Pnnm FeAs2(101)/F-43m AlP(100) stack; ML-r2SCAN+rVV10 with HSE06 band edges; VBO (FeAs2 − AlP) 0.8 eV
Ba(AsF6)F (space group P-1), K substitutional on Ba; ML-r2SCAN with HSE06 band edges (remark: further charges may be stable); (0/−) CTL above the VBM 2.0 eV
(10-10) BaZrTl surface (space group P6_3/mmc); ML-r2SCAN meta-GGA; workfunction 2.3 eV
(100) BiAsO4 surface (space group P2_13); ML-r2SCAN meta-GGA; ionization potential 7.5 eV
(10-11) Pd2Te7 surface (space group R-3); ML-r2SCAN+rVV10; surface energy 0.4 J m-2
PbTiO3/KTa0.5Nb0.5O3 on PbSnO3(001); an ML model of a dielectric-dependent hybrid with spin–orbit coupling (remark: this method failed a lab check); VBO (PbTiO3 − KTa0.5Nb0.5O3) 0.9 eV
GaPaF6 (space group Fm-3m); ML-HSE06 hybrid DFT; high-frequency dielectric constant 2.1
amorphous In73Ga17Ge10 oxide; ML-r2SCAN+rVV10 (remark: a learned potential made the glass); ΔE_form -1.8 eV per atom